Estimates for ideal, clean interfaces

estimated r2SCAN+rVV10 run on P21/c Ag2SiS3(001) on I-42d ZnSnSb2(100) finished: work of separation = 0.49 J/m²
estimated r2SCAN+rVV10 run on Cmcm DyCl3(010) on P-43m Cu3TaTe4(110) finished: work of separation = 0.31 J/m²